# Learned estimates of DFT results for known or invented materials

[ML-r²SCAN] film of AuSi3 on a-Al2O3 (remark: a learned potential made the glass): ideal work of separation with unrelaxed surfaces = 1.68 J m⁻²
[ML-r²SCAN] film of crystalline Mo3Ta on a-ZrO2, with 7 O/nm² at the interface (remark: a learned potential made the glass): ideal work of separation with unrelaxed surfaces = 2.82 J m⁻²
[ML-r²SCAN] AlBe on amorphous HfO2 (remark: a learned potential made the glass): ideal work of separation with unrelaxed surfaces = 2.55 J m⁻²
[ML-r²SCAN] film of Rh3Mg on a-SiO2 (remark: a learned potential made the glass): ideal work of separation with unrelaxed surfaces = 1.26 J m⁻²